# Estimates from a network trained on simulations (not calculations)

| crystal | symmetry | method | universal anisotropic index |
|---|---|---|---|
| Y6IrIn2 | P-62m, no. 189 | ML-r2SCAN+rVV10 | 0.40 |
| ZrCaGa2 | P4/mmm, no. 123 | ML-r2SCAN meta-GGA | 1.92 |
| BaVCuO2 | P4/mmm, no. 123 | ML-r2SCAN meta-GGA | 0.70 |
| V6RuPd | Pm-3, no. 200 | ML-r2SCAN meta-GGA | 0.34 |
| Ca4Mg3Ga6Si2NiPd4 | C2/m, no. 12 | ML-r2SCAN meta-GGA | 0.63 |
| Y2Ir3Ge5 | Ibam, no. 72 | ML-r2SCAN meta-GGA | 0.42 |
| W3Si4 | I4/mmm, no. 139 | ML-r2SCAN meta-GGA | 0.243 |
| Mg4TaN4 | P-1, no. 2 | ML-r2SCAN meta-GGA | 0.76 |
| ScHf2Fe3 | P4/mmm | ML-r2SCAN meta-GGA | 0.45 |
| Ca5Se4O | Immm, no. 71 | ML-r2SCAN+rVV10 | 0.261 |
| Sc2CP | P6_3/mmc, no. 194 | ML-r2SCAN meta-GGA | 0.146 |
| Sr2InAsO6 | C2/m, no. 12 | ML-r2SCAN meta-GGA | 1.22 |
| Y6InBi2 | P-62m, no. 189 | ML-r2SCAN+rVV10 | 0.228 |
| Ga2AsPSe4S4 | Pmn2_1, no. 31 | ML-r2SCAN+rVV10 | 2.32 |
| Pd5Ga6 | Cmmm, no. 65 | ML-r2SCAN meta-GGA | 0.91 |
| Al3TaO7 | P-1, no. 2 | ML-r2SCAN meta-GGA | 0.40 |
| La8Cr2In | C2/m, no. 12 | ML-r2SCAN meta-GGA | 0.84 |
| Ba2Ag2NiO2Se2 | Cmce, no. 64 | ML-r2SCAN meta-GGA | 0.241 |
| SnNi3Zn2 | P-3m1, no. 164 | ML-r2SCAN meta-GGA | 9.9 |
| TaRuPt2 | I4/mmm | ML-r2SCAN meta-GGA | 0.52 |
| Cu2CdO3 | Cmc2_1, no. 36 | ML-r2SCAN+rVV10 | 3.0 |
| Cu7MgF12 | R-3, no. 148 | ML-r2SCAN meta-GGA | 1.03 |
| Ta5Cu3 | P4/mmm, no. 123 | ML-r2SCAN meta-GGA | 0.80 |
| SrPd2GeAs | I4mm, no. 107 | ML-r2SCAN meta-GGA | 0.38 |